Machine-learning estimates (not calculations).

* tungsten (space group Pm-3n, No. 223), ruthenium dissolved at low concentration: ML-r²SCAN heat of solution from its element 0.11 eV
* (10-11) InMn2 surface (space group P6_3/mmc, No. 194): ML-r²SCAN work function 4.14 eV
* ThSiSe2S2 (space group P2_1/c, No. 14), antimony atom occupying a selenium lattice site: ML-HSE (remark: further charges may be stable) transition level above valence band (0/-1) 1.45 eV
* NaLaGeS4 (space group P2_1, No. 4): ML-r²SCAN mean electron mass 1.32 m_e
* TlYPo4 (space group P4/nbm, No. 125): ML-HSE06 with spin-orbit coupling where it matters, averaged at 300 K, over all directions mean hole mass in HSE06 0.222 mₑ
* K2Ti(OH)6 (space group R-3, No. 148), potassium self-interstitial: ML-r²SCAN with HSE06 band edges (remark: further charges may be stable) transition level above valence band (0/-1) 5.01 eV
* F in Ag at 550 K: ML-r²SCAN free energy of segregation to grain boundaries -0.62 eV
* Cd0.25Mg0.75S0.625Se0.375–Al0.6875Ga0.3125As0.8125Sb0.1875 heterointerface grown on InP(001): ML-HSE06 with spin–orbit coupling (remark: this method failed a lab check) hole barrier from the first layer into the second -1.83 eV
* Ce(111)/La-terminated La2SiO5(010) stack: ML-r²SCAN+rVV10 with HSE06 band edges electron barrier 1.41 eV
* Pt (space group Fm-3m), dilute Sn solute: ML-r²SCAN heat of solution from its element -1.45 eV
* amorphous Ni88Zr12 oxide: ML-r²SCAN (remark: a learned potential made the glass) static dielectric constant 14.1
* Tl3VSe2S2 (space group Fmm2): ML-r²SCAN+rVV10 shear modulus 8.2 GPa
* crystalline AuLu/amorphous HfO2 stack, with 7 O/nm² at the interface: ML-r²SCAN (remark: a learned potential made the glass) unrelaxed work of separation 4.31 J/m²
* (110) Pb2WO5 surface (space group Cmce, No. 64): ML-r²SCAN ionization energy 5.74 eV
* copper (space group Fm-3m, No. 225), bismuth dissolved at low concentration: ML-r²SCAN heat of solution from its element 1.93 eV
* (150) RaBiO2Br surface (space group Cmcm, No. 63), from the bulk band edges: ML-r²SCAN ionization energy 5.16 eV